According to ML-RPBE, the (012) surface of Zr3TiN [P21/m] has an adsorption energy of H by RPBE of -1.17 eV.

According to ML-r2SCAN, As and Bi on each other's sites in In8BiAs7 [F-43m] (charge: 0) has an energy to exchange two nearby atoms of -0.28 eV.

At the ML-r²SCAN+rVV10 with HSE06 band edges level, a Pd(100) contact to single-layer SnSe (remark: this method failed a lab check) shows an electron barrier of 0.62 eV.

According to ML-r2SCAN, Mg14InBi [P-6m2] has a shear modulus of 17.3 GPa.

According to an ML model of a learned potential, non-crystalline S42Sb10Se36Si12 has a density of 3.17 g/cm³.

At the ML-r²SCAN+rVV10 level, KMoTe2 [P-1] shows a hole mass of 2.57 m_e.

At the ML-r2SCAN level, a dilute Ni impurity in hafnium metal (Hf) [P6_3/mmc] shows a heat of solution from its element of 0.69 eV.

At the ML-r²SCAN+rVV10 level, Ca12NiH12C18N2O10 [P-1] shows a mean electron mass of 3.6 m_e.